Machine-learning estimates, not calculations

* TiO2 (I41/amd), interstitial fluorine (F_i) diffusion, anatase, singly negative: surrogate r2SCAN meta-GGA migration barrier 0.56 eV
* Si-I, chromium–nitrogen complex (Cr_i–N_i): ML-predicted HSE06 hybrid DFT (remark: shallow levels aren't counted) (1+/0) defect level above the top of the valence band 0.42 eV
* diamond-cubic Ge (Fd-3m), arsenic–platinum complex (As_Ge–Pt_Ge): estimated HSE06 hybrid DFT (remark: shallow levels aren't counted) (0/1-) defect level above the top of the valence band 0.46 eV
* Ni (Fm-3m), migration of the Li_Ni–V_Ni pair, fcc: ML-estimated r2SCAN meta-GGA migration barrier 1.14 eV
* CoSi2 (Fm-3m), Sc migration by the vacancy mechanism, fluorite-type, on Si's site, paired with a vacancy of Si: ML-predicted r2SCAN meta-GGA migration barrier 1.96 eV
* ZnTe (F-43m), migration of the Cu_Zn–V_Zn pair, zinc-blende, triply negative: ML-predicted HSE06 hybrid DFT migration barrier 1.34 eV
* monoclinic ZrO2 (P21/c), C on O's site next to a vacancy of Zr: ML-HSE06 hybrid DFT complex binding energy (isolated defects minus complex) for (C_O-V_Zr) (q = -6) from C_O (q = -2) + V_Zr (q = -4) -1.48 eV
* 4H-SiC (P63mc), fluorine–fluorine complex (F_Si–F_i): ML-predicted HSE06 hybrid DFT (remark: shallow levels aren't counted) (2+/1+) defect level above the top of the valence band 1.21 eV
* alpha-quartz SiO2 (P3221), iron–yttrium complex (Fe_Si–Y_Si): ML-HSE06 hybrid DFT complex binding energy (isolated defects minus complex) for neutral pair from neutral constituents 1.04 eV
* CuAu-I ordered InGaAs2 (P-4m2), Li on Ga's site next to a vacancy of In, an ordered alloy: ML-predicted HSE06 hybrid DFT (remark: shallow levels aren't counted) (0/1-) defect level above the top of the valence band 0.28 eV
* θ-Al2O3, chlorine–hydrogen complex (Cl_i–H_i): ML-predicted HSE06 hybrid DFT (remark: shallow levels aren't counted) (2+/1+) defect level above the top of the valence band 1.79 eV
* m-HfO2, beryllium–titanium complex (Be_Hf–Ti_Hf): ML-predicted HSE06 hybrid DFT complex binding energy (isolated defects minus complex) for (Be_Hf-Ti_Hf) (q = -4) from Be_Hf (q = -2) + Ti_Hf (q = -2) -0.53 eV
* rhombohedral LaAlO3 (R-3c), Ta on La's site next to a vacancy of La: estimated HSE06 hybrid DFT complex binding energy (isolated defects minus complex) for (Ta_La-V_La) (q = +1) from Ta_La (q = +2) + V_La (q = -1) 0.81 eV
* ZnSe (F-43m), interstitial niobium (Nb_i) diffusion, zinc-blende, triply positive: ML-predicted HSE06 hybrid DFT migration barrier 1.43 eV
* ordered Hf0.5Zr0.5O2 (Pc), beryllium–calcium complex (Be_Hf–Ca_Hf), long-range-ordered alloy: estimated HSE06 hybrid DFT complex binding energy (isolated defects minus complex) for (Be_Hf-Ca_Hf) (q = -4) from Be_Hf (q = -2) + Ca_Hf (q = -2) -0.27 eV
* wurtzite GaN (P63mc), As on Ga's site next to interstitial Cu: ML-predicted HSE06 hybrid DFT complex binding energy (isolated defects minus complex) for (As_Ga-Cu_i) (q = +1) from As_Ga (q = 0) + Cu_i (q = +1) 0.96 eV